These calculated values have been blurred a little, so none is exact

approximate HSE06 predicts that an yttrium-for-zirconium substitution complexed with a nitrogen-for-oxygen substitution in ZrSiO4 (I4_1/amd) (remark: N_O–Y_Zr(+4) may not be converged; the host may rearrange around N_O–Y_Zr(+4); N_O(+5) can rearrange into a lower defect; N_O(+5) may not be converged; the host may rearrange around N_O(+5)) has a binding energy for (N_O–Y_Zr)[+4] formed from N_O[+5] + Y_Zr[-1] (positive means attraction) of 2.11 eV.

approximate HSE06 predicts that F on O's site next to F on O's site in rutile GeO2 (P42/mnm) has a binding energy for p-type limit, E_F = E_v (positive means attraction) of -0.05 eV.

approximate HSE06 gives a silicon-for-zirconium substitution complexed with a nitrogen-for-oxygen substitution in monoclinic ZrO2 (P2_1/c) a binding energy for (N_O–Si_Zr)[-1] formed from N_O[-1] + Si_Zr[0] (positive means attraction) of 0.34 eV.

approximate HSE06 gives hydrogen at an interstitial site in Cu2O (Pn-3m) a transition level ε(+1/0) measured from the VBM of 0.99 eV.

approximate HSE06 gives a substitutional tin impurity complexed with a substitutional oxygen impurity in cubic diamond (C) a transition level ε(+1/0) measured from the VBM of 1.55 eV.

approximate HSE06 predicts that Sn on Si's site next to interstitial O in diamond cubic Si (Fd-3m) has a binding energy for (Sn_Si–O_i)[0] formed from Sn_Si[0] + O_i[0] (positive means attraction) of -0.27 eV.

approximate r2SCAN gives indium diffusing interstitially in wurtzite AlN (triply positive) (remark: r2SCAN's barrier changed by +0.38 eV from the smaller supercell to the larger, so it may not be converged in the cell's size; In r2SCAN a form with the displaced host atom further from the guest, or the host further rearranged, lies up to 0.3 eV below the lowest compact form) a migration barrier in the (0 0 1) plane of 2.25 eV.

approximate HSE06 predicts that a fluorine-for-oxygen substitution complexed with a chlorine-for-oxygen substitution in wurtzite ZnO has a binding energy for (Cl_O–F_O)[+2] formed from Cl_O[+1] + F_O[+1] (positive means attraction) of -0.24 eV.

approximate HSE06 predicts that Ti on Hf's site next to a vacancy of Si in HfSiO4 (I41/amd) (remark: Ti_Hf–v_Si can rearrange into a lower defect; v_Si can rearrange into a lower defect) has a binding energy for (Ti_Hf–v_Si)[-1] formed from Ti_Hf[0] + v_Si[-1] (positive means attraction) of 0.62 eV.

approximate HSE06 predicts that a titanium-for-silicon substitution complexed with a carbon-for-silicon substitution in β-Si3N4 has a binding energy for (C_Si–Ti_Si)[+1] formed from C_Si[+1] + Ti_Si[0] (positive means attraction) of 0.7 eV.

approximate HSE06 predicts that a copper-for-gallium substitution complexed with arsenic on the gallium site in zinc-blende GaAs (F-43m) has a binding energy for neutral pair from neutral constituents (positive means attraction) of 1.29 eV.

approximate HSE06 gives a scandium-for-hafnium substitution complexed with an aluminum-for-hafnium substitution in ordered Hf0.5Zr0.5O2 (Pc) (an ordered alloy) (remark: the host may rearrange around Al_Hf–Sc_Hf(+1); the host may rearrange around Al_Hf(+1)) a binding energy for (Al_Hf–Sc_Hf)[+1] formed from Al_Hf[+1] + Sc_Hf[0] (positive means attraction) of 1.64 eV.

approximate r2SCAN gives lanthanum diffusing interstitially in zinc-blende ZnS (triply positive) a migration barrier in all three dimensions of 0.47 eV.

approximate HSE06 predicts that a carbon-for-oxygen substitution in rutile SnO2 (remark: C_O(+6) may not be converged; C_O(+4) may not be converged; the host may rearrange around C_O(+4); the host may rearrange around C_O(+6)) has a transition level ε(+6/+4) measured from the VBM of 0.86 eV.

approximate HSE06 predicts that a chlorine-for-oxygen substitution complexed with a carbon-for-aluminum substitution in corundum (Al2O3) (remark: C_Al–Cl_O can rearrange into a lower defect) has a binding energy for neutral pair from neutral constituents (positive means attraction) of 4.08 eV.

approximate HSE06 predicts that fluorine at an interstitial site complexed with a missing gallium atom in wurtzite GaN (P6_3mc) (remark: v_Ga–F_i(-4) may not be converged; v_Ga–F_i can rearrange into a lower defect) has a transition level ε(-2/-4) measured down from the CBM of 0.32 eV.

approximate HSE06 gives P on C's site next to a vacancy of Si in 4H-SiC (P63mc) (remark: P_C–v_Si(-1) can rearrange into a lower defect; P_C–v_Si can rearrange into a lower defect; v_Si can rearrange into a lower defect) a binding energy for (P_C–v_Si)[-1] formed from P_C[+1] + v_Si[-2] (positive means attraction) of 3.47 eV.

approximate HSE06 predicts that N on O's site next to a vacancy of Zn in InGaZnO4 (P2/m) (an ordered alloy) (remark: the host may rearrange around N_O–v_Zn(+1); N_O–v_Zn can rearrange into a lower defect) has a transition level ε(+1/-2) measured from the VBM of 1.9 eV.

approximate HSE06 predicts that a missing boron atom complexed with nitrogen on the boron site in h-BN (remark: the host may rearrange around N_B–v_B(-3); N_B–v_B(-3) may not be converged) has a transition level ε(-2/-3) measured from the VBM of 4.84 eV.

approximate HSE06 predicts that S on O's site next to a vacancy of Ga in beta-Ga2O3 (C2/m) (remark: S_O–v_Ga(+3) can rearrange into a lower defect; S_O–v_Ga can rearrange into a lower defect; v_Ga(+1) can rearrange into a lower defect; the host may rearrange around v_Ga(+1); v_Ga can rearrange into a lower defect) has a binding energy for (S_O–v_Ga)[+3] formed from S_O[+2] + v_Ga[+1] (positive means attraction) of 7.01 eV.

approximate HSE06 gives a nitrogen-for-oxygen substitution complexed with a nitrogen-for-oxygen substitution in anatase TiO2 (remark: N_O–N_O(+8) has rearranged away from the named sites; N_O–N_O(+8) may not be converged; a level of N_O–N_O may be missing) a binding energy for (N_O–N_O)[+8] formed from N_O[+4] + N_O[+4] (positive means attraction) of -0.13 eV.

approximate r2SCAN gives Fe migration by the interstitial mechanism in ZnTe (F-43m) (zinc-blende, charge 0, unpaired electrons: 2) (remark: The search reached its limit of time before it had tried every likely hop, so a lower path is likelier than usual; By HSE06's final energies the form with 4 unpaired electrons is 0.06 eV lower, but its own barrier failed a test) a migration barrier in all three dimensions of 0.77 eV.

approximate HSE06 predicts that P on Si's site next to P on Si's site in zinc-blende SiGe (F-43m) (an ordered alloy) (remark: P_Si–P_Si(+2) can rearrange into a lower defect; P_Si–P_Si can rearrange into a lower defect) has a transition level ε(+2/+1) measured from the VBM of 0.64 eV.

approximate HSE06 gives fluorine at an interstitial site complexed with fluorine at an interstitial site in cubic In2O3 (remark: F_i–F_i(+1) can rearrange into a lower defect; F_i–F_i can rearrange into a lower defect; F_i(+1) can rearrange into a lower defect; F_i can rearrange into a lower defect) a binding energy for (F_i–F_i)[+1] formed from F_i[0] + F_i[+1] (positive means attraction) of 0.19 eV.